{"formula": "a-ZrO2 with a crystalline YTcN2 metal gate", "xc": "ML-r2SCAN meta-GGA", "remark": "a learned potential made the glass", "unrelaxed W_sep [J/m²]": 2.8}
{"formula": "a-SiO2 with a Ti3W metal gate", "xc": "ML-r2SCAN meta-GGA", "remark": "a learned potential made the glass", "unrelaxed W_sep [J/m²]": 3.2}
{"formula": "a-Al2O3 with a CoSc metal gate", "xc": "ML-r2SCAN meta-GGA", "remark": "a learned potential made the glass", "unrelaxed W_sep [J/m²]": 3.3}
{"formula": "a-ZrO2 with a Mn3Al metal gate", "xc": "ML-r2SCAN meta-GGA", "remark": "a learned potential made the glass", "unrelaxed W_sep [J/m²]": 2.3}
{"formula": "a-HfO2 with a Ga3Sr metal gate", "xc": "ML-r2SCAN meta-GGA", "remark": "a learned potential made the glass", "unrelaxed W_sep [J/m²]": 1.8}
{"formula": "a-ZrO2 with a crystalline Hf3TaN4 metal gate", "xc": "ML-r2SCAN meta-GGA", "remark": "a learned potential made the glass", "unrelaxed W_sep [J/m²]": 1.6}
{"formula": "a-HfO2 with a crystalline SrZr metal gate, interfacial oxygen 7 nm⁻²", "xc": "ML-r2SCAN meta-GGA", "remark": "a learned potential made the glass", "unrelaxed W_sep [J/m²]": 3.1}
{"formula": "a-HfSiO4 with a largely disordered Sr3Nb metal gate", "xc": "ML-r2SCAN meta-GGA", "remark": "a learned potential made the glass", "unrelaxed W_sep [J/m²]": 3.1}
{"formula": "a-ZrO2 with a Ru3Pb metal gate", "xc": "ML-r2SCAN meta-GGA", "remark": "a learned potential made the glass", "unrelaxed W_sep [J/m²]": 0.4}
{"formula": "a-ZrO2 with a Co3Mo metal gate, interfacial oxygen 2 nm⁻²", "xc": "ML-r2SCAN meta-GGA", "remark": "a learned potential made the glass", "unrelaxed W_sep [J/m²]": 2.7}
{"formula": "a-Al2O3 with a Ti3Os metal gate", "xc": "ML-r2SCAN meta-GGA", "remark": "a learned potential made the glass", "unrelaxed W_sep [J/m²]": 3.6}
{"formula": "a-ZrO2 with a crystalline Lu metal gate, interfacial oxygen 7 nm⁻²", "xc": "ML-r2SCAN meta-GGA", "remark": "a learned potential made the glass", "unrelaxed W_sep [J/m²]": 5.0}
{"formula": "a-HfSiO4 with a crystalline Hf metal gate", "xc": "ML-r2SCAN meta-GGA", "remark": "a learned potential made the glass", "unrelaxed W_sep [J/m²]": 3.1}
{"formula": "a-HfO2 with an InOs metal gate", "xc": "ML-r2SCAN meta-GGA", "remark": "a learned potential made the glass", "unrelaxed W_sep [J/m²]": 0.5}
{"formula": "a-Al2O3 with a Cu3W metal gate", "xc": "ML-r2SCAN meta-GGA", "remark": "a learned potential made the glass", "unrelaxed W_sep [J/m²]": 1.2}
{"formula": "PbTi on amorphous HfO2 with 2 O/nm² between them", "xc": "ML-r2SCAN meta-GGA", "remark": "a learned potential made the glass", "unrelaxed W_sep [J/m²]": 2.3}
{"formula": "Fe3Si on amorphous Al2O3 with 2 O/nm² between them", "xc": "ML-r2SCAN meta-GGA", "remark": "a learned potential made the glass", "unrelaxed W_sep [J/m²]": 1.9}
{"formula": "a-ZrO2 with a CdCa metal gate", "xc": "ML-r2SCAN meta-GGA", "remark": "a learned potential made the glass", "unrelaxed W_sep [J/m²]": 2.7}
{"formula": "a-Al2O3 with a Cd3Pb metal gate", "xc": "ML-r2SCAN meta-GGA", "remark": "a learned potential made the glass", "unrelaxed W_sep [J/m²]": 0.4}
{"formula": "a-HfO2 with a Fe metal gate", "xc": "ML-r2SCAN meta-GGA", "remark": "a learned potential made the glass", "unrelaxed W_sep [J/m²]": 2.4}
{"formula": "a-Al2O3 with a crystalline W3TaN4 metal gate, interfacial oxygen 4.5 nm⁻²", "xc": "ML-r2SCAN meta-GGA", "remark": "a learned potential made the glass", "unrelaxed W_sep [J/m²]": 3.5}
{"formula": "a-SiO2 with a W3N metal gate", "xc": "ML-r2SCAN meta-GGA", "remark": "a learned potential made the glass", "unrelaxed W_sep [J/m²]": 1.2}
{"formula": "a-Al2O3 with a ZrMn metal gate", "xc": "ML-r2SCAN meta-GGA", "remark": "a learned potential made the glass", "unrelaxed W_sep [J/m²]": 3.1}
{"formula": "a-Al2O3 with an AlZn metal gate", "xc": "ML-r2SCAN meta-GGA", "remark": "a learned potential made the glass", "unrelaxed W_sep [J/m²]": 1.4}